Every entry in this file is a machine-learned estimate of what the listed functional would return, not a calculated or measured result. Some random noise has been added.

Method: ML-r2SCAN; property: dopant segregation energy; structure: Ga occupying one Si site sitting between the Yb film and the SiGe(001) surface (remark: an idealized interface); value: -0.30 eV.
Q: What is the ML-r2SCAN segregation energy per atom (most stable interface position minus a position inside the semiconductor) for Y3Si5 (AlB2 type with ordered vacancies) on SiGe(001) with the P_Si substitutional defect at the interface (remark: an idealized interface)? A: -0.99 eV.
Entry for an extra Ta atom between lattice sites in the interfacial region of Os/Si(001) (remark: an idealized interface): ML-r2SCAN segregation energy (negative when the best interface site is more stable than a site inside the semiconductor) = -2.9 eV.
Estimated bulk-to-interface transfer energy (dopant energy at the best interface site minus that in the semiconductor) for an extra Ru atom between lattice sites at the Si(111) face beneath a layer of W (remark: an idealized interface) (ML-r2SCAN): about -2.35 eV.
Our ML-r2SCAN estimate of the solute segregation energy (energy with the dopant at its preferred interface site less that with it in the semiconductor) for the Pt interstitial in the interfacial region of amorphous Zr0.6Tm0.4O1.54N0.17/Si(001) (remark: an idealized interface; a learned potential made the glass) is -1.0 eV.
Note that the ML-r2SCAN energy of segregation (dopant at the optimal interface site minus dopant in the semiconductor) for the B_Si substitutional defect at the plane of contact between RhBi (relaxed from COD 9008914) and Si(001) (remark: an idealized interface) is -1.0 eV.
For an interstitial Zr atom located at the Si(110)/ScGe boundary (remark: an idealized interface), we find the ML-r2SCAN interface segregation energy (referenced to the dopant inside the semiconductor, negative if the best interface site attracts it) to be -2.1 eV.
Turning to the B_Ge substitutional defect at the interface between Ni2Ge and Ge(110) (remark: an idealized interface), the ML-r2SCAN dopant segregation energy amounts to -0.7 eV.
As for an extra Li atom between lattice sites at the interface between Nb3Pt (relaxed from COD 1538015) and Si(110) (remark: an idealized interface), the interface segregation energy (lowest-energy interface site minus semiconductor bulk site) with ML-r2SCAN comes out at -0.5 eV.
For N at an interstitial site at the interface of ZrC on SiGe(001) (remark: an idealized interface), ML-r2SCAN gives the interfacial dopant segregation energy as -1.81 eV.
For a system consisting of P on a host lattice site at the interface that Si(110) forms with FeCo2Si (remark: an idealized interface), the ML-r2SCAN segregation energy (energy change on moving the dopant from inside the semiconductor to its most stable interface site) is about -0.8 eV.
The ML-r2SCAN value of the solute segregation energy (energy with the dopant at its preferred interface site less that with it in the semiconductor) for the CuZn (relaxed from COD 9008814)/Ge(111) interface with the Fe interstitial (remark: an idealized interface) is -1.7 eV.
Based on ML-r2SCAN, the dopant segregation energy for the Ca5Ge3 (relaxed from COD 1525750)/Si(001) heterointerface hosting substitutional Bi (remark: an idealized interface) is estimated at -1.55 eV.
